Estimated by a model fitted to DFT

[estimated r2SCAN+rVV10] Fm-3m scandium arsenide (100)/Pm-3m TbMg(110): work of separation = 1.58 J/m²
[estimated r2SCAN+rVV10] P63mc AlN(0001)B on Pnnm FeAs2(001): work of separation = 2.57 J/m²
[estimated r2SCAN+rVV10] Nb-terminated niobium diboride (0001)/chromium(110) interface (remark: this method has passed no lab check, and failed one on pairs that react): work of separation = 4.81 J/m²
[estimated r2SCAN+rVV10] P6/mmm YB2(10-10) on I4/mmm MoSi2(001): work of separation = 4.24 J/m²
[estimated r2SCAN+rVV10] P2_13 PdGa(100)/Fm-3m hafnium nitride (100): work of separation = 2.29 J/m²
[estimated r2SCAN+rVV10] Fd-3m LaMg2(111)/R-3m Sr3P2O8(0001) (remark: this method failed a lab check: work of separation): work of separation = 0.6 J/m²
[estimated r2SCAN+rVV10] Pm-3n niobium-germanium(111)/P6/mmm NbAu2(10-10): work of separation = 4.42 J/m²
[estimated r2SCAN+rVV10] Fd-3m zinc chromite (100)/Pnnm iron diphosphide (101): work of separation = 2.01 J/m²
[estimated r2SCAN+rVV10] P2_13 ruthenium monosilicide (110)/I-43d Th3Sb4(110): work of separation = 2.54 J/m²
[estimated r2SCAN+rVV10] P6/mmm CoSn(20-21)/C2/c Al2Ge2O7(11-1) (remark: this method failed a lab check: work of separation): work of separation = 1.04 J/m²
[estimated r2SCAN+rVV10] P-6m2 gallium selenide (0001)/R-3m La2GeI2(0001): work of separation = 0.17 J/m²
[estimated r2SCAN+rVV10] Fm-3m La(110) on Imma BaAg2(112): work of separation = 1.54 J/m²
[estimated r2SCAN+rVV10] Pna21 LiB3O5(100) on F-43m CdTe(110): work of separation = 0.4 J/m²
[estimated r2SCAN+rVV10] Pnma Pt3Ge2(100)/Pm-3m NdHg(110): work of separation = 3.11 J/m²
[estimated r2SCAN+rVV10] P6/mmm LaCu2(0001) on Cmcm ZrSi2(021): work of separation = 2.85 J/m²
[estimated r2SCAN+rVV10] Pm-3m LaAlO3(110) on Pnma Sb2S3(101): work of separation = 0.74 J/m²
[estimated r2SCAN+rVV10] P-3m1 Pd3P2S8(0001) on P-3m1 CaI2(0001): work of separation = 0.11 J/m²
[estimated r2SCAN+rVV10] Pnma dicobalt silicide (101)/P4/mmm NbIr(101): work of separation = 4.71 J/m²
[estimated r2SCAN+rVV10] Cmcm YGe(001) on Cmce P(010) (remark: this method failed a lab check: work of separation): work of separation = 1 J/m²
[estimated r2SCAN+rVV10] Fddd TiSi2(111) on Pm-3m HoTl(110): work of separation = 2.25 J/m²
[estimated r2SCAN+rVV10] P63/mmc C(0001) on Fm-3m LiBr(100) (remark: this method failed a lab check: work of separation): work of separation = 0.24 J/m²
[estimated r2SCAN+rVV10] P6/mmm CoSn(10-10)/P-3m1 MgAl2C2(10-11) (remark: this method failed a lab check: work of separation): work of separation = 2 J/m²
[estimated r2SCAN+rVV10] Pm-3m MgAu(111) on Fddd Sc2Se3(001) (remark: this method failed a lab check: work of separation): work of separation = 0.91 J/m²
[estimated r2SCAN+rVV10] tellurium dioxide (101)/niobium(110) interface (remark: this method failed a lab check: a work of adhesion's change between two substrates): work of separation = 3.51 J/m²
[estimated r2SCAN+rVV10] Fm-3m rhodium(111)/R-3m Ti8C5(0001): work of separation = 5.98 J/m²
[estimated r2SCAN+rVV10] cuprous oxide (111)/nickel(111) interface (remark: this method failed a lab check: a work of adhesion's change between two substrates): work of separation = 2.39 J/m²
[estimated r2SCAN+rVV10] P6_222 niobium digermanide (0001)/Fm-3m potassium hexachloropalladate(IV) (111) (remark: this method failed a lab check: work of separation): work of separation = 1.23 J/m²
[estimated r2SCAN+rVV10] P4/mmm titanium aluminide (001)/P6_3/mmc cadmium(10-10): work of separation = 3.05 J/m²
[estimated r2SCAN+rVV10] Au(111) on Al-ended LiAlO2(101) (γ-LiAlO2 structure) (remark: this method failed a lab check: a work of adhesion's change between two substrates): work of separation = 0.82 J/m²
[estimated r2SCAN+rVV10] Cmcm BaPd(010)/I4_1/amd dimolybdenum nitride (001): work of separation = 1.23 J/m²
[estimated r2SCAN+rVV10] Cmcm titanium disilicide (010)/P6_3/mmc dihafnium sulfide (0001): work of separation = 4.37 J/m²
[estimated r2SCAN+rVV10] Pbcn calcium metaborate (001)/C2/m SrBi2O4(100): work of separation = 0.31 J/m²